# ML estimates

| crystal | theory | remark | unrelaxed work of separation [J m-2] |
|---|---|---|---|
| crystalline NbZrC₂/alumina gate stack, with 2 interfacial O atoms per nm² | ML-r²SCAN | a learned potential made the glass | 2.76 |
| Ga₃Cr/zirconia gate stack, with 7 interfacial O atoms per nm² | ML-r²SCAN | a learned potential made the glass | 2.59 |
| largely disordered MoTl/alumina gate stack | ML-r²SCAN | a learned potential made the glass | 0.71 |
| crystalline W3AlN4 on amorphous HfO2 | ML-r²SCAN | a learned potential made the glass | 2.11 |
| largely disordered PbTa/alumina gate stack, with 2 interfacial O atoms per nm² | ML-r²SCAN | a learned potential made the glass | 1.38 |
| technetium/zirconia gate stack | ML-r²SCAN | a learned potential made the glass | 2.80 |
| RhW on amorphous HfO2 | ML-r²SCAN | a learned potential made the glass | 2.35 |
| crystalline Bi₃LuN₄/silica gate stack | ML-r²SCAN | a learned potential made the glass | 0.67 |